Machine-learning estimates, not calculations

formula; theory; remark; work of separation [J/m²]
P-3m1 PtSe2(0001) on 6H SiC(0001)B; estimated r2SCAN+rVV10; this method failed a lab check: work of separation; 0.79
hexagonal WN(10-10)/cubic BAs(111)B interface; estimated r2SCAN+rVV10; this method failed a lab check: work of separation; 1.06
tetragonal Mo5Si3(100)/rhombohedral MgCN2(11-20) interface; estimated r2SCAN+rVV10; this method failed a lab check: work of separation; 0.89
Cd(0001) on top of GeO2(100) (rutile type); estimated r2SCAN+rVV10; this method failed a lab check: a work of adhesion's change between two substrates; 0.53
trigonal SiTe2(0001)/cubic Nb3Pt(111) interface; estimated r2SCAN+rVV10; -; 3.26
trigonal HfTe2(0001)/rhombohedral CrI3(0001) interface; estimated r2SCAN+rVV10; this method failed a lab check: work of separation; 0.28
orthorhombic Co2Si(001)/orthorhombic Ca2Si(100) interface; estimated r2SCAN+rVV10; this method failed a lab check: work of separation; 1.63
cubic RbI(100)/tetragonal ZnP2(001) interface; estimated r2SCAN+rVV10; -; 0.47
tetragonal TiSb2(101)/tetragonal CuInSe2(103) interface; estimated r2SCAN+rVV10; this method failed a lab check: work of separation; 1.4
C2/m Nb6C5(11-1) on P63/mmc Ta3AlC2(0001); estimated r2SCAN+rVV10; -; 4.15
F-43m ScPdSb(100) on P21/c Ag2SiS3(001); estimated r2SCAN+rVV10; -; 1.45
I41/amd Sn(101) on P-62m Pd2Ge(10-10); estimated r2SCAN+rVV10; -; 2.22
Re(0001) on top of fluorite-structured ThO2(110); estimated r2SCAN+rVV10; this method failed a lab check: a work of adhesion's change between two substrates; 1.29
cubic AlP(110)/rock-salt KH(100) interface; estimated r2SCAN+rVV10; -; 0.49
P4/mmm FePt(001) on I4/mmm Ba2ZrS4(001); estimated r2SCAN+rVV10; this method failed a lab check: work of separation; 1.48
bct Pa(110)/monoclinic CuNbO3(021) interface; estimated r2SCAN+rVV10; this method failed a lab check: work of separation; 3.48
face-centered cubic Ni(111)/monoclinic MnPS3(001) interface; estimated r2SCAN+rVV10; this method failed a lab check: work of separation; 1.32
rutile IrO2(100)/cubic Li3Sb(110) interface; estimated r2SCAN+rVV10; this method failed a lab check: work of separation; 2.96
skutterudite IrSb3(110)/cubic CaF2(110) interface; estimated r2SCAN+rVV10; -; 0.49
Fd-3m NdPt2(110) on I4/mmm Ba4Sb2O(001); estimated r2SCAN+rVV10; this method failed a lab check: work of separation; 1.45
NaCl-type ThGe(100)/β′-TaRu(101) interface; estimated r2SCAN+rVV10; -; 3.13
monoclinic Ir4Si5(001)/rhombohedral KLaO2(10-14) interface; estimated r2SCAN+rVV10; this method failed a lab check: work of separation; 1.31
rhombohedral Ba2NF(0001)/tetragonal Ba2HfS4(110) interface; estimated r2SCAN+rVV10; -; 1
cubic TbHg(100)/bcc K(100) interface; estimated r2SCAN+rVV10; -; 0.85
cubic SrS(100)/trigonal BaZnO2(01-12) interface; estimated r2SCAN+rVV10; -; 0.97
tetragonal YPO4(110)/orthorhombic SiSe2(100) interface; estimated r2SCAN+rVV10; -; 0.24
cubic ScPd3(100)/cubic NiAl(110) interface; estimated r2SCAN+rVV10; -; 3.57
hexagonal Li3P(10-10)/rhombohedral Bi2Se3(0001) interface; estimated r2SCAN+rVV10; -; 0.38
La(001) on TiC(001) (rock salt structure); estimated r2SCAN+rVV10; this method has passed no lab check, and failed one on pairs that react; 2.17
hexagonal InN(10-10)/orthorhombic RuP2(010) interface; estimated r2SCAN+rVV10; -; 2.04
trigonal CaMg2Sb2(0001)/cubic HfO2(111) interface; estimated r2SCAN+rVV10; -; 0.76
orthorhombic ZrSi(001)/cubic Laves phase YNi2(100) interface; estimated r2SCAN+rVV10; -; 3.06